Approximate values from a learned model for known or invented materials:

## SrO-SiO2-Y2O3-Ta2O5 glass (35.4 mol% SiO2, 7.4 mol% Y2O3 and 6.9 mol% Ta2O5, balance SrO)
ML-r2SCAN results
remark: a learned potential made the glass
form. energy: -3.25 eV atom⁻¹

## amorphous Si54Y46 oxynitride with 28% N
ML-r2SCAN results
remark: a learned potential made the glass
form. energy: -2.78 eV atom⁻¹

## Ge17S70Sb13 glass
ML-r2SCAN+D3 results
remark: a learned potential made the glass
form. energy: -0.20 eV atom⁻¹

## amorphous As40Mg39Ta14Ti7 oxide
ML-r2SCAN results
remark: a learned potential made the glass
form. energy: -2.56 eV atom⁻¹

## amorphous Si65Ti22La13 oxynitride with 20% N
ML-r2SCAN results
remark: a learned potential made the glass
form. energy: -2.65 eV atom⁻¹

## Si0.93Al0.07OxNy glass (N/(N+O) = 0.33)
ML-r2SCAN results
remark: a learned potential made the glass
form. energy: -2.20 eV atom⁻¹

## Si0.6Y0.23Al0.17OxNy glass (N/(N+O) = 0.23)
ML-r2SCAN results
remark: a learned potential made the glass
form. energy: -2.67 eV atom⁻¹

## Y2O3/Ta2O5-doped SiO2 glass (13 mol% Y2O3 and 11.2 mol% Ta2O5)
ML-r2SCAN results
remark: a learned potential made the glass
form. energy: -3.09 eV atom⁻¹

## amorphous Al36La33Te31 oxide
ML-r2SCAN results
remark: a learned potential made the glass
form. energy: -2.72 eV atom⁻¹

## SiO2-Sc2O3-MgO glass (16.5 mol% MgO and 9.9 mol% Sc2O3, balance SiO2)
ML-r2SCAN results
remark: a learned potential made the glass
form. energy: -3.04 eV atom⁻¹

## La2O3-doped SiO2 glass (21.2 mol% La2O3)
ML-r2SCAN results
remark: a learned potential made the glass
form. energy: -3.22 eV atom⁻¹

## Al2O3-Y2O3-SiO2 glass (26.1 mol% SiO2 and 18.3 mol% Y2O3, balance Al2O3)
ML-r2SCAN results
remark: a learned potential made the glass
form. energy: -3.25 eV atom⁻¹

## Ta0.5Si0.39Al0.11OxNy glass (N/(N+O) = 0.35)
ML-r2SCAN results
remark: a learned potential made the glass
form. energy: -2.19 eV atom⁻¹

## As39Sb8Se5Si12Te36 glass
ML-r2SCAN+D3 results
remark: a learned potential made the glass
form. energy: 0.05 eV atom⁻¹

## Mg0.5Si0.5OxNy glass (N/(N+O) = 0.29)
ML-r2SCAN results
remark: a learned potential made the glass
form. energy: -2.35 eV atom⁻¹

## amorphous Y37Al26Si25La12 oxynitride with 34% N
ML-r2SCAN results
remark: a learned potential made the glass
form. energy: -2.71 eV atom⁻¹

## amorphous Sb58Y25Mg17 oxynitride with 28% N
ML-r2SCAN results
remark: a learned potential made the glass
form. energy: -1.88 eV atom⁻¹

## Ga0.61Mg0.39OxNy glass (N/(N+O) = 0.22)
ML-r2SCAN results
remark: a learned potential made the glass
form. energy: -2.03 eV atom⁻¹

## amorphous S86La14 oxide
ML-r2SCAN results
remark: a learned potential made the glass
form. energy: -2.25 eV atom⁻¹

## amorphous Ge38Ga9Se53
ML-r2SCAN+D3 results
remark: a learned potential made the glass
form. energy: -0.23 eV atom⁻¹

## As20Se71Tl9 glass
ML-r2SCAN+D3 results
remark: a learned potential made the glass
form. energy: -0.03 eV atom⁻¹

## Y2O3-SiO2-La2O3 glass (28.8 mol% Y2O3 and 22.7 mol% La2O3, balance SiO2)
ML-r2SCAN results
remark: a learned potential made the glass
form. energy: -3.47 eV atom⁻¹

## amorphous As68Sc32 oxide
ML-r2SCAN results
remark: a learned potential made the glass
form. energy: -2.38 eV atom⁻¹

## GeO2-TiO2-Y2O3 glass (21.2 mol% TiO2 and 5.8 mol% Y2O3, balance GeO2)
ML-r2SCAN results
remark: a learned potential made the glass
form. energy: -2.45 eV atom⁻¹

## S62Sb9Te29 glass
ML-r2SCAN+D3 results
remark: a learned potential made the glass
form. energy: 0.02 eV atom⁻¹

## Ta0.51Si0.49OxNy glass (N/(N+O) = 0.23)
ML-r2SCAN results
remark: a learned potential made the glass
form. energy: -2.41 eV atom⁻¹

## As37Se5Si19Te39 glass
ML-r2SCAN+D3 results
remark: a learned potential made the glass
form. energy: 0.05 eV atom⁻¹

## Si0.43La0.33Ti0.24OxNy glass (N/(N+O) = 0.09)
ML-r2SCAN results
remark: a learned potential made the glass
form. energy: -3.08 eV atom⁻¹

## amorphous As36Sb13Ga6Te45
ML-r2SCAN+D3 results
remark: a learned potential made the glass
form. energy: 0.03 eV atom⁻¹

## SiO2-Al2O3-TiO2-La2O3 glass (16.1 mol% TiO2, 9.2 mol% Al2O3 and 5.7 mol% La2O3, balance SiO2)
ML-r2SCAN results
remark: a learned potential made the glass
form. energy: -3.06 eV atom⁻¹

## Ge23Sb5Te72 glass
ML-r2SCAN+D3 results
remark: a learned potential made the glass
form. energy: 0.07 eV atom⁻¹

## amorphous Ge22As20Si6Se52
ML-r2SCAN+D3 results
remark: a learned potential made the glass
form. energy: -0.13 eV atom⁻¹